Estimates from a network trained on simulations for real and hypothetical materials.

Crystal & Space group & Method & α$_{direct}$ at λ = 589 nm [per μm] \\
\hline
Rb3V3B2SO15 & C2/c & ML-r2SCAN+rVV10 shifted to the HSE06 gap & 0.0 \\
RuPtCl$_{6}$ & Fdd2, no. 43 & ML-r2SCAN+rVV10 shifted to the HSE06 gap & 2.9 \\
ordered SrLaZn$_{2}$As$_{0.5}$P$_{2.5}$ & C2/c, no. 15 & ML-r2SCAN+rVV10 shifted to the HSE06 gap & 7.5 \\
SbPS$_{3}$ & Pnma, no. 62 & ML-r2SCAN+rVV10 shifted to the HSE06 gap & 1.7 \\
ordered Cs$_{0.8}$Rb$_{0.2}$I & Immm, no. 71 & ML-r2SCAN+rVV10 shifted to the HSE06 gap & 0.0 \\
NaPuMoO$_{8}$S & P2$_{1}$, no. 4 & ML-r2SCAN shifted to the HSE06 gap & 0.0 \\
Rb$_{10}$AgPo$_{2}$AuO$_{4}$ & R3m, no. 160 & ML-r2SCAN shifted to the HSE06 gap + SOC & 2.3 \\
CuN$_{2}$H$_{6}$Br$_{2}$ & P6$_{3}$/mmc, no. 194 & ML-r2SCAN+rVV10 shifted to the HSE06 gap & 0.0 \\
Sn$_{3}$BaS$_{6}$ & P2$_{1}$/m, no. 11 & ML-r2SCAN+rVV10 shifted to the HSE06 gap & 6.3 \\
TiSr$_{3}$O$_{5}$ & P$\bar{3}$1c, no. 163 & ML-r2SCAN shifted to the HSE06 gap & 0.0 \\
Ir$_{3}$Ta$_{2}$BeSb$_{3}$ & Cc, no. 9 & ML-r2SCAN shifted to the HSE06 gap & 0.8 \\
GeCPO4 & R3 & ML-r2SCAN shifted to the HSE06 gap & 0.0 \\
TiCsCl$_{4}$ & C2/c, no. 15 & ML-r2SCAN+U+rVV10 shifted to the HSE06 gap & 0.0 \\
Os$_{3}$Zr$_{2}$Sb$_{2}$ & R3m, no. 160 & ML-r2SCAN shifted to the HSE06 gap & 20.6 \\
RbZnVO4 & P21 & ML-r2SCAN shifted to the HSE06 gap & 0.0 \\
ScInP$_{2}$ & R3m, no. 160 & ML-r2SCAN+rVV10 shifted to the HSE06 gap & 1.9 \\
ordered Rb$_{1.5}$K$_{0.5}$RuH$_{4}$ & P$\bar{3}$m1, no. 164 & ML-r2SCAN shifted to the HSE06 gap & 0.0 \\
Ba$_{2}$Fr$_{2}$HBrO$_{2}$ & P$\bar{1}$, no. 2 & ML-r2SCAN+rVV10 shifted to the HSE06 gap & 0.0 \\
CaYAg5Te2S3 & C2/m & ML-r2SCAN shifted to the HSE06 gap & 5.0 \\
BaK$_{5}$Br$_{3}$O$_{8}$ & C2/m, no. 12 & ML-r2SCAN shifted to the HSE06 gap & 0.0 \\
Ag$_{3}$LaAs$_{2}$O$_{8}$ & R$\bar{3}$, no. 148 & ML-r2SCAN shifted to the HSE06 gap & 0.0 \\
HfCaN$_{2}$ & R$\bar{3}$m, no. 166 & ML-r2SCAN shifted to the HSE06 gap & 0.3 \\
AlN$_{2}$H$_{6}$F$_{3}$ & C2/m, no. 12 & ML-r2SCAN shifted to the HSE06 gap + SOC & 0.0 \\
PdAg$_{2}$I$_{2}$F$_{2}$ & Cmce, no. 64 & ML-r2SCAN shifted to the HSE06 gap & 0.2 \\
NpAg$_{2}$K$_{2}$Te$_{4}$ & C2/m, no. 12 & ML-r2SCAN+rVV10 shifted to the HSE06 gap & 13.2 \\
Cr$_{2}$Dy$_{5}$O$_{12}$ & C2, no. 5 & ML-r2SCAN+U shifted to the HSE06 gap & 2.4 \\
PuLi$_{2}$Se$_{3}$ & C2/m, no. 12 & ML-r2SCAN shifted to the HSE06 gap & 21.8 \\
Ti$_{3}$PtSr$_{4}$O$_{12}$ & P3m1, no. 156 & ML-r2SCAN shifted to the HSE06 gap & 0.0 \\
SrSeO4 & P2/c & ML-r2SCAN shifted to the HSE06 gap & 0.0 \\
Ho$_{2}$Te$_{3}$ & Fddd, no. 70 & ML-r2SCAN+rVV10 shifted to the HSE06 gap & 1.5 \\
AgCdAlTe3 & Cm & ML-r2SCAN+rVV10 shifted to the HSE06 gap & 3.9 \\
Ba2Ga6O11 & Pnnm & ML-r2SCAN shifted to the HSE06 gap & 0.0 \\